# Values estimated by a neural network for possibly hypothetical materials (not first-principles results)

[ML-r²SCAN] AlSi3 on amorphous HfSiO4 (remark: a learned potential made the glass; this method failed a lab check): effective work function = 3.93 eV
[ML-r²SCAN] largely disordered TiZr/amorphous HfO2 (remark: a learned potential made the glass; this method failed a lab check): effective work function = 3.58 eV
[ML-r²SCAN] Mo3Mn/amorphous SiO2 (remark: a learned potential made the glass; this method failed a lab check): effective work function = 4.04 eV
[ML-r²SCAN] AuBa on amorphous ZrO2 (remark: a learned potential made the glass; this method failed a lab check): effective work function = 3.55 eV
[ML-r²SCAN] Cd3Pt on amorphous ZrO2 (remark: a learned potential made the glass; this method failed a lab check): effective work function = 3.96 eV
[ML-r²SCAN] Ti3Al/amorphous SiO2 (remark: a learned potential made the glass; this method failed a lab check): effective work function = 3.88 eV
[ML-r²SCAN] Pd3Re on amorphous Al2O3 (remark: a learned potential made the glass; this method failed a lab check): effective work function = 4.73 eV
[ML-r²SCAN] Ag3Hf/amorphous HfO2, interfacial oxygen 2 nm⁻² (remark: a learned potential made the glass; this method failed a lab check): effective work function = 3.93 eV